Ta₅Ru₄Rh (space group P4/mmm, no. 123) was studied in ML-r²SCAN, where its resistivity times mean free path along worst axis equals 17.1 ×10⁻¹⁶ Ω m². amorphous Nb65In19Zr16 oxynitride with 50% N was studied in ML-r²SCAN+rVV10 (remark: a learned potential made the glass), where its mean coordination of the cations equals 5.46. Within ML-r²SCAN, La₅Ni₁₂BiIr₂ (space group C2/m, no. 12) is found to have a spin polarisation of current of 10 %. BiIn₃S₂ (space group P-3m1, no. 164) was studied in ML-GW (G0W0 from r²SCAN), where its estimated band gap with spin-orbit coupling equals 0.29 eV. MgNi4Si2 (space group R-3m) was studied in ML-r²SCAN, where its wavelength (dip in reflectance) equals 423 nm. Within ML-r²SCAN+U and HSE06, CrSnMoO₆ (space group P4₂nm, no. 102) is found to have a strongest infrared line of 480 cm-1. Within ML-r²SCAN+rVV10, BaCuSn₂Se₄ (space group Cmcm, no. 63) is found to have an absorption of a small sphere in water (400 to 700 nm) of 7.16 μm²/μm³. Within ML-HSE06+D3, Mn₃Ga₂C₅N₁₀ (space group I4/mmm, no. 139) is found to have a volume of 12.5 Å³/atom.